Machine-learning estimates, not calculations

| Crystal | Functional | Remark | Result |
|---|---|---|---|
| Au(001)/SiC(11−20) (4H structure) stack | ML-estimated r²SCAN+rVV10 | this method failed its lab check | ideal work of separation (W$_{sep}$) 2.33 J/m² |
| orthorhombic In$_4$Te$_3$(010)/zinc-blende BN(110) interface | ML-estimated r²SCAN+rVV10 | - | separation work 0.3 J/m² |